Machine-learning estimates, not calculations

When the 1NN complex of Si substituting for Hf with the Mn interstitial in polar orthorhombic HfO2 is calculated with estimated HSE06, the neutral binding energy is 1.2 eV. We ran surrogate HSE06 on the La_Si-Cr_i complex in β-Si3N4 and found that its defect-pair binding energy for La_Si(-1) + Cr_i(+1) → La_Si–Cr_i(0) is 1.19 eV. We ran ML-HSE06 on a complex of Cl occupying one N site and In occupying one Al site at nearest-neighbour separation in wurtzite AlN (P63mc) and found that its association energy for Cl_N(+2) + In_Al(0) → Cl_N–In_Al(+2) is 0.02 eV. When P on Ga's site next to P on Ga's site in wurtzite GaN is calculated with ML-HSE06, the binding energy of the 0 complex is 0.89 eV. When Al substituting for Si paired with a missing Si atom in silicon is calculated with surrogate HSE06 (remark: shallow levels aren't counted), the ε(-1/-2) − E_V is 1.08 eV. When the nearest-neighbour configuration of Zr substituting for C and an interstitial Li atom in 4H-SiC (P63mc) is calculated with estimated HSE06, the binding energy of the -1 complex is 0.91 eV. When a single Sr atom replacing Zr with Sb substituting for Zr as its nearest neighbour in monoclinic ZrO2 (P21/c) is calculated with estimated HSE06 (remark: shallow levels aren't counted), the +2/+1 level, VBM-referenced is 0.4 eV. When a nearest-neighbor pair of interstitial copper and silicon at an oxygen site in corundum (Al2O3) is calculated with estimated HSE06, the binding energy of the neutral pair is 5.15 eV. When an Al_Ge substitution next to substitutional In on the Ge sublattice in diamond-cubic Ge is calculated with surrogate HSE06, the pair binding energy at total charge -1 is -0.27 eV. When a complex of the V_Zr defect and K at an interstitial site at nearest-neighbour separation in HfZrO4 (Pc) (an ordered alloy) is calculated with ML-estimated HSE06, the binding energy (positive if they attract) (between neutral defects) is 5.82 eV. When the Ti vacancy neighboring a vanadium interstitial defect in rutile TiO$_{2}$ is calculated with ML-predicted DFT-HSE06 (remark: shallow levels aren't counted), the charge-state transition level (+3/+2) referenced to the VBM is 0.75 eV. We ran ML-HSE06 on a complex of an interstitial Ni atom and the Al_La substitutional defect at nearest-neighbour separation in hexagonal La2O3 (remark: shallow levels aren't counted) and found that its ε(+3/+2) − E_V is 1.04 eV. We ran surrogate HSE06 on the O_C-Be_i pair in diamond (remark: shallow levels aren't counted) and found that its 0/-1 level relative to the VBM is 3.63 eV. When the nearest-neighbour configuration of interstitial Be and the La-on-Sn substitution in rutile SnO2 (P42/mnm) is calculated with surrogate HSE06, the binding energy (positive if they attract) (La_Sn(-1) + Be_i(+2) → La_Sn–Be_i(+1)) is 1.24 eV. When substitutional C on the Ga site next to N occupying one O site in monoclinic Ga2O3 is calculated with ML-predicted HSE06 (remark: shallow levels aren't counted), the location of ε(+2/+1) above the valence band edge is 1.79 eV. When N substituting for O next to S replacing an O atom in hafnon, HfSiO4 is calculated with surrogate HSE06, the binding energy (attraction positive) for N_O(-1) + S_O(0) → N_O–S_O(-1) is 0.07 eV.